| compound | symmetry | case | method | remark | result |
|---|---|---|---|---|---|
| Ca24Zn4GaIr3O32 | C2/m | - | ML-r²SCAN+U | - | predicted E$_{gap}$ 1.36 eV |
| Cs2Th2FeAgRh10 | I4/mmm | - | ML-DFT-r2SCAN | - | predicted E$_{gap}$ 0.00 eV |
| RbCa$_2$CoO$_4$ | P2/m, #10 | - | ML-r²SCAN+U+rVV10 | - | G 59 GPa |
| β-Ga$_2$O$_3$ (100)/NbPt$_2$ interface | - | - | ML-r²SCAN with HSE06 band edges | this method failed a lab check | n-type SBH 0.62 eV |
| Ir$_3$Sb–a-SiO$_2$ interface | - | - | ML-DFT-r2SCAN | a learned potential made the glass | rigid work of separation 0.14 J/m2 |
| RhBi2 on AlSb(001) | - | - | ML-DFT-r2SCAN | - | interface energy E$_{int}$ 0.45 J/m2 |
| SrMnAuP | P4/nmm, #129 | - | ML-DFT-r2SCAN | - | predicted E$_{gap}$ 0.00 eV |
| LaInO3/CaSn0.5Ge0.5O3 on Sr0.5Pb0.5HfO3(001) | - | - | an ML model of a dielectric-dependent hybrid+SOC | this method failed a lab check | conduction-band offset (CaSn$_{0.5}$Ge$_{0.5}$O$_3$ minus LaInO$_3$) -1.67 eV |
| perovskite MnTiO$_3$ | - | Mn diffusion via vacancies, ion charge: 3, path: the easiest | ML-r²SCAN+U on a learned potential's paths | - | diffusion energy barrier 1.60 eV |
| RbK2IrH6 | P3m1 | - | ML-DFT-r2SCAN | - | G 10.3 GPa |
| MnNH2 | P3m1 | - | ML-DFT-r2SCAN | - | bulk modulus B$_0$ 52 GPa |
| (01-18) TiRe$_3$C$_4$ surface | R3m, #160 | - | ML-DFT-r2SCAN | - | specific surface energy 3.35 J/m2 |